monoclinic Sb2Au2S3O in P2_1/m by ML-DFT (r2SCAN) (remark: without LO-TO splitting) => top zone-centre optical mode 600 cm^-1
amorphous Co78P13Ta9 by ML-DFT (r2SCAN) (remark: a learned potential made the glass; the modulus is about 15% above a fully relaxed glass's) => Young's modulus 168 GPa
SiC(110) [F-43m] covered by hexagonal ScAl3C3(0001) by ML-r2SCAN+rVV10 with HSE06 band edges => VBO (film − the substrate) 1.6 eV
rhombohedral Zr4Ca3C6 in R3 by ML-DFT (r2SCAN) => B_0 103 GPa
Pb(001) on MoO2(−101) (tugarinovite structure) by ML-r2SCAN+rVV10 (remark: this method failed a lab check) => interfacial work of separation 0.5 J/m^2
melt-quenched amorphous Hf17.4Al13.3Ca4.4Si1.9O63 by ML-r2SCAN+rVV10 (remark: a learned potential made the glass) => density 6.4 g/cm³
monoclinic CuSc2(P2O7)2 in P2_1/c by ML-DFT (r2SCAN) (remark: without LO-TO splitting) => top zone-centre optical mode 1259 cm^-1
InGaSSe in R3m, temperature: 300 by ML-r2SCAN+rVV10 => mean κ_lat at 300 K with no phonon–isotope scattering (r2SCAN phonon BTE) 14 W/m·K
amorphous Ge84Mg16 oxide by ML-r2SCAN+rVV10 (remark: a learned potential made the glass) => density 3.9 g/cm³
amorphous Zr0.9Ba0.1O1.9/1L WS2 stack by ML-r2SCAN with hybrid band edges (remark: a learned potential made the glass; this method failed a lab check) => conduction band offset (insulator minus the semiconductor) 2.0 eV
orthorhombic LaYO3(001) contacted by cubic TaC(100) by ML-r2SCAN+rVV10 with HSE06 band edges (remark: this method failed a lab check) => electron Schottky barrier 2.7 eV
Hf5W3O19 in P-1 by ML-r2SCAN0 => ion-clamped dielectric constant 4.2